A machine-learned model estimated all of the following values to approximate the stated functional; they are not calculations or measurements. Some random noise has been added.

For a complex of Sb replacing Si and interstitial Ti in 4H-SiC, we find the surrogate HSE06 hybrid DFT binding energy Eb (positive = bound) for neutral pair from neutral constituents to be about 0.8 eV.
With surrogate HSE06 hybrid DFT, the binding energy (neutral pair from neutral constituents, positive if bound) for an Au–Nb defect pair (Au<sub>Sc</sub>–Nb<sub>Sc</sub>) in cubic Sc<sub>2</sub>O<sub>3</sub> (Ia-3, No. 206) is 4.79 eV.
The surrogate HSE06 hybrid DFT number for the neutral complex binding energy of single-layer WS$_{2}$ containing an extra Zr atom on the monolayer and one Cu atom in place of a host W atom as nearest neighbours is 6.0 eV.
Question: For interstitial Ru next to interstitial Ru in 2H-WS2 (P63/mmc), what is the binding energy for neutral defects (> 0 is attractive) in surrogate HSE06 hybrid DFT? Answer: about 1.1 eV.
The value we adopt for the surrogate HSE06 hybrid DFT E_bind for neutral pair from neutral constituents (energy released on pairing) of the Pt(Cd)–Mn(i) center in zinc-blende CdTe is about 1.6 eV.
In this work, the defect-pair binding energy (all species neutral, positive for attraction) for the Mo adatom and an adsorbed Zn atom in adjacent positions in the single-layer MoTe$_{2}$ lattice at the surrogate HSE06 hybrid DFT level is 1.2 eV.
Surrogate HSE06 hybrid DFT puts the binding energy (positive if they attract) (between neutral defects) for interstitial F next to interstitial Fe in rutile TiO2 (P42/mnm) at 2.91 eV.
We consider As on O's site next to Ca on Sr's site in tetragonal SrTiO3 (I4/mcm), for which the surrogate HSE06 hybrid DFT binding energy (positive if they attract) (between neutral defects) is 0.0 eV.
The surrogate HSE06 hybrid DFT prediction for the binding energy (positive if they attract) (between neutral defects) of Be at the Al position neighboring Cr at the Al position in AlAs is about 0.8 eV.
Here the pair binding energy (neutral defects, positive if bound) for S on O's site next to Si on Hf's site in monoclinic HfO2 (P21/c) is given by surrogate HSE06 hybrid DFT as about 1.93 eV.
Modelling an interstitial Cl atom next to an interstitial Cu atom in rutile germanium(IV) oxide with surrogate HSE06 hybrid DFT, one finds that the pair binding energy (isolated defects minus complex) for neutral defects is about 2.1 eV.
The short answer is that the surrogate HSE06 hybrid DFT pairing energy (positive means attraction) for neutral defects for Au on Al's site next to interstitial Nb in wurtzite AlN (P63mc) is about 6.57 eV.
The value we adopt for the surrogate HSE06 hybrid DFT binding energy of the complex (neutral pair from neutral constituents, isolated defects minus complex) of Re on Zr's site next to interstitial Ru in ZrSiO4 (I41/amd) is 5.3 eV.
Next is a vacancy of O next to interstitial Pd in alpha-quartz GeO2 (P3121), where surrogate HSE06 hybrid DFT puts the binding energy E_b for neutral pair from neutral constituents (energy released on pairing) at 3.4 eV.
With surrogate HSE06 hybrid DFT, the pairing energy for neutral defects (isolated defects minus complex) for a vacancy of O next to Ti on Ge's site in rutile GeO2 (P42/mnm) is 0.1 eV.
Checked the surrogate HSE06 hybrid DFT binding energy (positive = bound) for neutral pair from neutral constituents for the Ni-Pt pair (Ni_i–Pt_i) in fluorite ceric oxide and got 0.75 eV.
Evaluating the complex binding energy (energy released on pairing) for neutral pair from neutral constituents for a Hf_Ga-Bi_In pair in InGaZnO4 (P2/m, #10, an ordered alloy) with surrogate HSE06 hybrid DFT gives 0.9 eV.
For the binding energy of the complex (neutral defects, positive = bound) for the oxygen vacancy complexed with platinum at an interstitial site in rutile O2Ti (#136), the surrogate HSE06 hybrid DFT value is about 1.55 eV.
